These calculated values have been blurred a little, so none is exact

Q: What does approximate HSE06 give for the N(O)–Hf(Al) center in alpha-Al₂O₃?
A: The binding energy (energy cost of separating the pair) for Hf(Al)⁺¹ + N(O)⁺¹ -> (Hf(Al)-N(O))⁺² is 0.03 eV.

Q: What does approximate r2SCAN give for interstitial fluorine (Fᵢ) diffusion in monoclinic HfO₂ (P2₁/c, No. 14) (charge state +1) (remark: The r2SCAN search in 96 sites also met a path whose top is at only about 1.8 eV; At the highest saddle the closed shell isn't the lowest electronic state; If the spin changes on the way, to 2 unpaired electrons, the barrier in r2SCAN could be as low as 1.86 eV; If the spin changes on the way, to 2 unpaired electrons, the barrier in HSE06 could be as low as 2.31 eV)?
A: The migration barrier in the (1 0 0) plane is 2.2 eV.

Q: What does approximate HSE06 give for the Mn(Ga)–C(Ga) center in GaN?
A: The binding energy (energy cost of separating the pair) for C(Ga)⁺¹ + Mn(Ga)⁺¹ -> (C(Ga)-Mn(Ga))⁺² is 0.43 eV.

Q: What does approximate r2SCAN give for interstitial fluorine (Fᵢ) diffusion in anatase TiO₂ (I4₁/amd, No. 141) (charge state -1)?
A: The migration barrier for 3D diffusion is 0.06 eV.

Q: What does approximate HSE06 give for the Ti(Si)–P(Si) center in 4H-SiC?
A: The donor level (0/+1) above Ev is 2.33 eV.

Q: What does approximate HSE06 give for the C(As)–Be(Ga) center in GaAs?
A: The binding energy (energy cost of separating the pair) for Fermi level in the middle of the gap is -0.28 eV.

Task: estimate the approximate HSE06 result for Ge on Si's site next to Mg on Si's site in beta-Si3N4 (P63/m) (remark: Ge_Si–Mg_Si(-2) is lower with its parts further apart; Ge_Si–Mg_Si(-4) has rearranged away from the named sites; some electrons of Ge_Si–Mg_Si(-4) may be the host's own; Ge_Si–Mg_Si(-4) may not be converged).
Answer: transition level (−4/−2) above Ev 5 eV

Task: estimate the approximate HSE06 result for Ge on Zr's site next to Sr on Zr's site in monoclinic ZrO2 (P21/c) (remark: the host may rearrange around Ge_Zr–Sr_Zr(0); the host may rearrange around Sr_Zr(0)).
Answer: binding energy (energy cost of separating the pair) for neutral pair from neutral constituents 1.17 eV

Task: estimate the approximate r2SCAN result for interstitial arsenic (Asᵢ) diffusion in zinc-blende BN (F4̄3m, No. 216) (charge state +5) (remark: In r2SCAN a form with the displaced host atom further from the guest, or the host further rearranged, lies up to 1.0 eV below the lowest compact form).
Answer: migration barrier for 3D diffusion 7.32 eV

Q: What does approximate HSE06 give for the v(La)–Zr(La) center in A-La₂O₃?
A: The binding energy (energy cost of separating the pair) for Fermi level in the middle of the gap is 0.68 eV.

Q: What does approximate HSE06 give for interstitial arsenic (Asᵢ) diffusion in ordered crystalline InGaZnO₄ (P2/m, No. 10) (charge state +3)?
A: The migration barrier Em in the [0 1 0] direction is 1.42 eV.

Task: estimate the approximate HSE06 result for the Feᵢ–C(Si) center in Si.
Answer: binding energy (energy cost of separating the pair) for neutral pair from neutral constituents 0.35 eV

Q: What does approximate r2SCAN give for interstitial sodium (Naᵢ) diffusion in bixbyite Y₂O₃ (Ia3̄, No. 206) (charge state +1)?
A: The migration barrier for 3D diffusion is 1.41 eV.

Task: estimate the approximate HSE06 result for N on O's site next to a vacancy of O in rhombohedral LaAlO3 (R-3c) (remark: N_O–v_O(+6) may not be converged).
Answer: binding energy (energy cost of separating the pair) for Fermi level at the valence band maximum -0.31 eV